Surrogate-model predictions

| Formula | Theory | Remark | Interfacial work of separation [J m-2] |
|---|---|---|---|
| Nb2Se(001) [C2/m]/cadmium sulfide (11-20) [P6_3mc] interface | ML-predicted r2SCAN+rVV10 | this method failed a lab check: work of separation | 0.62 |